Q: What does ML-DFT-r2SCAN give for a (110) slab of Pd7Nb16Ge (space group Cm)?
A: The surface energy γ is 2.3 J/m².